Surrogate-model predictions for real and hypothetical materials (not first-principles results).

Within ML-r²SCAN, amorphous P0.84Ti0.16 (remark: a learned potential made the glass; the modulus is about 15% above a fully relaxed glass's) is found to have an elastic modulus of 67 GPa. amorphous In25Si20Se55 was studied in ML-r2SCAN+rVV10 (remark: a learned potential made the glass), where its elastic modulus equals 25.1 GPa. amorphous Al0.77Ta0.23O1.73 was studied in ML-r2SCAN+rVV10 (remark: a learned potential made the glass), where its elastic modulus equals 142 GPa. amorphous Ti17Se68S15 was studied in ML-r2SCAN+rVV10 (remark: a learned potential made the glass), where its elastic modulus equals 18.6 GPa. amorphous germanium silicon zirconium oxynitride (Si/(Ge+Si+Zr) = 0.2, Zr/(Ge+Si+Zr) = 0.09, N/(N+O) = 0.3) was studied in ML-r2SCAN+rVV10 (remark: a learned potential made the glass), where its elastic modulus equals 87 GPa. Within ML-r2SCAN+rVV10, amorphous Ge17As20Se63 (remark: a learned potential made the glass) is found to have an elastic modulus of 14.4 GPa. Within ML-r2SCAN+rVV10, amorphous V81Mg16Y3 oxide (remark: a learned potential made the glass) is found to have an elastic modulus of 71 GPa. Within ML-r2SCAN+rVV10, amorphous 68ZnO·32SrO (remark: a learned potential made the glass) is found to have an elastic modulus of 68 GPa.